Estimates, from a fitted model

For each compound: ML-estimated room-temperature thermal conductivity [W/(cm K)]; ML-estimated Debye temperature [K]; ML-estimated incompressibility [GPa]; ML-estimated atomic volume [Å^3]
CuLiS is 0.0214 399 66 14.47
Y4Si3O12 is 0.0483 545 141 12.83
AlRh5P3 is 0.075 336 201 13.55
TbNdO3 is 0.0202 400 150 14.80
Cd0.84Co0.16Te is 0.0141 164 39.9 31.8
Ba0.35Sr0.65F2 is 0.0331 332 63 17.43
KCa6ErSe7S is 0.0207 278 46.9 26.5
BaHgSb4Te6Se2 is 0.00424 163 33.5 31.7
CrAs2 is 0.064 431 121 16.08
B4Si3O12 is 0.079 629 65 11.47
ZnAg2GeSe4 is 0.0059 197 51 24.4
CaSr5Sb4 is 0.0141 205 32.9 36.4
BaTa9AgO21F6 is 0.0193 338 150 12.94
La3VPbS8 (Cmcm) is 0.0068 248 54 23.5
Cs3Pb2I7 is 0.00306 101 10.1 48.0
CeFe4Hg12 is 0.085 154 74 19.92
DyPbPd is 0.117 210 94 22.2
SbIrSe is 0.082 311 148 19.56
KAgTe is 0.0103 172 25.7 30.5
Mn2S7 is 0.0288 323 45.7 20.1
LiGd(WO4)2 is 0.0303 340 112 12.32
Sr0.999Ce0.001F2.001 is 0.076 382 70 16.31
Li0.9MgGa0.1Bi is 0.0324 241 35.9 25.6
Hf0.3Zr0.7C is 0.310 648 226 13.01
Cu5Se6 is 0.073 219 58 19.58
NdMn6Sb7Se2O22 is 0.0233 380 105 13.89
TlBiO2 is 0.0186 157 27.7 19.65
Mg3Fe2O5Cl2 is 0.064 456 81 13.35
LiYS2 is 0.0329 353 50.0 20.5
Zn2GeSiP4 is 0.200 444 88 19.52
BaGa2SiSe6 is 0.0065 220 39.5 26.1
Sr0.5Cd0.5O is 0.0408 383 108 14.75